Properties predicted by machine learning:

At the ML-DFT-r2SCAN level, AuPtTi4 (P4/mmm) shows an interband ε2 (5 eV) of 9.
At the ML-r2SCAN + spin-orbit coupling level, AlCuTeSe (I212121) shows a conduction spin splitting coefficient α of 0.081 eV Å.